Properties predicted by machine learning for real and hypothetical materials (not first-principles results):

ML-r2SCAN gives DyTa<sub>2</sub>Fe<sub>2</sub>IrO<sub>10</sub> (space group C2) (remark: 4f moments left out) a FM stabilisation energy against the most favourable competing order of -10 meV per magnetic atom. ML-PBEsol predicts that Rb6BaCd2O6 (space group R-3) has an estimated minimum direct band gap of 1.3 eV.